crystal	space group	theory	conduction-band effective mass [m₀]
InO5S3U3	P-62m	ML-DFT (r2SCAN)	7.4